Surrogate-model predictions

## Fm-3m ThSe(100) on P63/mmc C(0001)
ML-predicted r2SCAN+rVV10 results
work of separation: 0.4 J/m²

## Fm-3m AcH2(110) on Pbcn W2C(010)
ML-predicted r2SCAN+rVV10 results
work of separation: 2.2 J/m²

## W2C(010) grown on CuGaSe2(101)
ML-predicted r2SCAN+rVV10 results
remark: this method failed a lab check: work of separation
work of separation: 2.4 J/m²

## HfRu(110) grown on BaPd(010)
ML-predicted r2SCAN+rVV10 results
work of separation: 2 J/m²

## Li(110)/RuB2(210)
ML-predicted r2SCAN+rVV10 results
remark: this method has passed no lab check, and failed one on pairs that react
work of separation: 2.7 J/m²

## CuS(0001) grown on FeNi(101)
ML-predicted r2SCAN+rVV10 results
work of separation: 2.8 J/m²

## α-W(100) grown on SnO2(100)
ML-predicted r2SCAN+rVV10 results
remark: this method failed a lab check: work of separation
work of separation: 3.9 J/m²

## Lu(10-11) grown on PbSe(110)
ML-predicted r2SCAN+rVV10 results
remark: this method failed a lab check: work of separation
work of separation: 2.1 J/m²